# A fitted model's guesses for real and hypothetical materials (not calculations)

ML-HSE06 gives RbSrPO4 (rubidium strontium orthophosphate) (Pnma, no. 62) a predicted energy gap of 6.83 eV.
ML-r2SCAN predicts that Ba3GeO4 (R3m, no. 160) has a K0 of 57 GPa.
ML-r2SCAN+rVV10 with HSE06 band edges gives c-BN(110) with a tetragonal Zr2Si(101) overlayer (remark: this method failed a lab check) an n-type Schottky barrier height of 2.84 eV.
ML-r2SCAN+rVV10 with HSE06 band edges predicts that the orthorhombic Ag2O3(110)/trigonal SrMg2As2(10-11) heterojunction has an Ev(Ag2O3) - Ev(SrMg2As2) of -1.13 eV.
ML-r2SCAN gives Mn2RhAu (Pmmm, no. 47) an ωp of 3.13 eV.
an ML model of the study of adsorption in HSE06 (starting from r2SCAN+rVV10's structures) gives a (10-1) slab of KGeSbAs2 (Pc, no. 7) an Ead of O using HSE06 of 0.55 eV.
ML-r2SCAN predicts that Tc in Cu at 700 K has a free energy of grain boundary segregation of -0.30 eV.
ML-r2SCAN+rVV10 with HSE06 band edges predicts that monoclinic AlGa3N4(010) [wurtzite (11-20)] with a L12 Ni3Si(111) overlayer (remark: this method failed a lab check) has an n-type Schottky barrier height of 1.55 eV.